# Neural-network predictions

Within ML-DFT (r2SCAN), SnAlS2 (I4/mcm, tetragonal) is found to have a bulk modulus B_0 of 40.7 GPa.